Surrogate-model predictions

Calculations on the nearest-neighbour configuration of one Ga atom in place of a host In atom and one Cd atom in place of a host In atom in bixbyite In2O3 with ML-estimated HSE06 yield a binding energy (positive if they attract) (Cd_In(-1) + Ga_In(0) → Cd_In–Ga_In(-1)) of 0.05 eV.

Calculations on substitutional Mg on the Si site as a nearest neighbour of substitutional Pd on the Si site in 4H-SiC with ML-HSE06 yield a pair binding energy at total charge -2 of 0.22 eV.

Calculations on Ni replacing an Al atom next to an Y atom occupying an Al site in alpha-Al2O3 (R-3c) with ML-HSE06 yield a binding energy (positive if they attract) (Fermi level at the conduction band's bottom) of 0.59 eV.

With estimated HSE06, we obtain for the nearest-neighbour pair of Cl at an interstitial site and one Te atom in place of a host P atom in zinc-blende InP a Fermi-level-dependent binding energy at the valence band's top of -0.33 eV.

With ML-predicted HSE06, we obtain for F on Se's site next to a vacancy of W in 2H-WSe2 a binding energy of the neutral pair of 2.29 eV.

With ML-predicted HSE06, we obtain for a nearest-neighbor pair of C on the O site and Ag replacing a Si atom in hafnon (HfSiO4) a neutral complex dissociation energy of 7.17 eV.

Calculations on an interstitial H atom as a nearest neighbour of one Cl atom in place of a host As atom in zinc-blende AlAs (F-43m) with surrogate HSE06 yield a neutral binding energy of 2.1 eV.

With ML-predicted HSE06, we obtain for Na in place of one Cu atom beside substitutional Br on the O sublattice in cuprite Cu2O a complex binding energy for total charge -1 of 0.06 eV.

With ML-HSE06, we obtain for the O_N-Te_N pair in orthorhombic Si2N2O a Fermi-level-dependent binding energy at the conduction band's bottom of 0.18 eV.

Calculations on the nearest-neighbour configuration of Zn substituting for Ge and the Sr-on-Ge substitution in rutile GeO2 with ML-predicted HSE06 yield an energy released by the reaction Sr_Ge(-1) + Zn_Ge(-1) → Sr_Ge–Zn_Ge(-2) of 0.85 eV.

With ML-predicted HSE06, we obtain for a complex of the F-on-O substitution and P substituting for O at nearest-neighbour separation in polar orthorhombic HfO2 a pair binding energy for a Fermi level at the conduction band's bottom of 0.4 eV.

With ML-HSE06, we obtain for the nearest-neighbour configuration of the C_O substitutional defect and a vacancy left by a missing Sn atom in rutile SnO2 a binding energy associated with C_O(+2) + v_Sn(-3) → C_O–v_Sn(-1) of 5.92 eV.

With surrogate HSE06, we obtain for a vacancy of Ga next to interstitial Cr in InGaZnO4 (P2/m) (an ordered alloy) a stabilization energy of the pair in v_Ga(0) + Cr_i(+3) → v_Ga–Cr_i(+3) of 3.25 eV.

With ML-estimated HSE06, we obtain for Cl on S's site next to a vacancy of S in 2H-WS2 a binding energy with pair and constituents neutral of 0.69 eV.

With ML-estimated HSE06, we obtain for Nb substituting for Sr as a nearest neighbour of the W_Sr substitutional defect in tetragonal SrTiO3 an energy lowering upon pairing, Nb_Sr(+1) + W_Sr(0) → Nb_Sr–W_Sr(+1) of 0.47 eV.

With estimated HSE06, we obtain for the Cu_i-Na_i complex in c-Si an energy released by the reaction Cu_i(0) + Na_i(+1) + e⁻ → Cu_i–Na_i(0) of 0.37 eV.

With ML-HSE06, we obtain for the F_N-V_N pair in wurtzite GaN a charge-neutral pair binding energy of 0.84 eV.

Calculations on a complex of one Ga atom in place of a host Y atom and F occupying one O site at nearest-neighbour separation in bixbyite Y2O3 with surrogate HSE06 yield a binding energy of the neutral pair of 0.8 eV.

Calculations on an extra Cu atom between lattice sites and Mg at a site normally held by Zn on neighbouring sites in zinc-blende ZnS with ML-HSE06 yield a binding energy when E_F lies at the conduction band's bottom of 0.24 eV.

Calculations on the nearest-neighbour configuration of the Sb-on-Si substitution and Sr at a site normally held by Si in zircon, ZrSiO4 with ML-HSE06 yield a binding energy for all-neutral constituents of 3.67 eV.

With ML-predicted HSE06, we obtain for a complex of rhenium in place of one hafnium atom and a H_i interstitial in HfZrO4 (Pc) (an ordered alloy) a binding energy of the +4 complex of -0.17 eV.

Calculations on molybdenum substituting for gallium beside a beryllium atom occupying a gallium site in ZB GaAs with ML-estimated HSE06 yield a binding energy (Fermi level at the valence band's top) of 0.49 eV.

With surrogate HSE06, we obtain for Ga on the O sublattice and Mo at a site normally held by Ga on neighbouring sites in β-Ga2O3 a binding energy evaluated at the host's own trapped hole's level of -3.23 eV.

With ML-predicted HSE06, we obtain for the 1NN complex of the C-on-O substitution with a single Sr atom replacing La in hexagonal La2O3 a defect-pair binding energy for C_O(+1) + Sr_La(-1) → C_O–Sr_La(0) of 0.37 eV.

Calculations on Ga substituting for Sb next to an In_Ga substitution in zinc-blende GaSb (F-43m) with ML-HSE06 yield a binding energy (positive if they attract) (between neutral defects) of 0.35 eV.

Calculations on a nearest-neighbor pair of interstitial beryllium and potassium in place of one beryllium atom in wurtzite BeO with ML-HSE06 yield a binding energy (positive if they attract) (between neutral defects) of 6.19 eV.

With ML-HSE06, we obtain for a Sb atom occupying a Zr site paired with a F_i interstitial in monoclinic ZrO2 a binding energy (positive if they attract) (Sb_Zr(+1) + F_i(-1) → Sb_Zr–F_i(0)) of 0.32 eV.

With ML-estimated DFT-HSE06, we obtain for interstitial Ge next to interstitial vanadium (V, which isn't a vacancy) in zinc-blende SiGe (F-43m) (an ordered alloy) a binding energy (positive if they attract) (Ge_i(+1) + vanadium_i(+1) → Ge_i–vanadium_i(+2)) of 0.74 eV.

Calculations on a nearest-neighbor pair of a copper interstitial and fluorine replacing an oxygen atom in litharge-type SnO with ML-estimated HSE06 yield a binding energy (positive if they attract) (Fermi level at the conduction band's bottom) of -0.19 eV.

Calculations on the Ti_B-V_B complex in zinc-blende BN with ML-HSE06 yield a binding energy, neutral complex from neutral partners of 4.07 eV.

Calculations on the first-neighbour pair formed by the Ga-on-C substitution and N on the C sublattice in C (Fd-3m) with surrogate HSE06 yield a binding energy (positive if they attract) (Ga_C(-1) + N_C(-1) → Ga_C–N_C(-2)) of 1.02 eV.

With estimated HSE06, we obtain for a single Mg atom replacing Zn adjacent to Sb substituting for Zn in wurtzite ZnO (P63mc) a binding energy when E_F lies at mid-gap of -0.03 eV.